At the ML-r²SCAN level, BaGe6MoO16 in #1 shows an ε(0) of 10.6.
According to ML-GGA-PBEsol, Rb2Sr2Sc2CO6 in R-3m has an ε(0) of 15.6.
According to ML-r²SCAN, Zn4TeO3 in P-43m has an ε(0) of 11.6.
According to ML-PBEsol+U, distrontium cuprate in #71 has an ε(0) of 14.5.